formula	symmetry	method	predicted energy band gap [eV]
Cl4 Ge1 Rb2	Pnma	ML-r2SCAN+rVV10	3.92
Rh1 Zn4 Zr5	P4/mmm	ML-r²SCAN	0.00